Crystal	Space group	Case	Functional	Remark	Result
Pb2SO4F2	C2/c	N_O defect	ML-r2SCAN with HSE06 band edges	further charges may be stable	transition level above valence band (0/-1) 1.3 eV
PF5	Pnma	(111)-oriented surface	ML-r²SCAN	-	surface energy 0.1 J/m2
Y8PSe3S4	R-3m	(11-26)-oriented surface	an ML model of the study of adsorption in HSE06 (starting from r2SCAN+rVV10's structures)	-	adsorption energy of O by HSE06 -1.3 eV
KPS2	Fd-3m	(100)-oriented surface	ML-r²SCAN	-	ionization potential 5.0 eV
HfCrBaO6	P21/m	at 300 K	ML-r²SCAN	-	isotopically pure lattice thermal conductivity 1.2 W/(m K)
Rh5Ir2NiIn3	Immm	-	ML-r²SCAN	-	bulk modulus 212 GPa
Rh3PtMoIn5	Pmc21	-	ML-r²SCAN	-	formation energy -0.3 eV/atom
Sc3Si5/6H-SiC(000-1)	-	-	ML-r2SCAN with HSE06 band edges	this method failed a lab check	electron barrier 0.9 eV
YNaCs2F6	Fm-3m	-	ML-r²SCAN	-	electron effective mass 0.5 m_e
Zr6Nb4Cr2Co6C3	C2/m	(31-1) surface	ML-RPBE	-	adsorption energy of N by RPBE -2.2 eV
HgCd7Te8	F-43m	Ca on Te's site, in the growth that favours it most	ML-r2SCAN+rVV10 with HSE06 band edges	further charges may be stable	formation energy with Fermi level in mid gap 2.4 eV
Pt(111)/NdAlO3(10-11) interface	-	-	ML-r2SCAN+rVV10	this method failed a lab check	work of separation 1.2 J/m²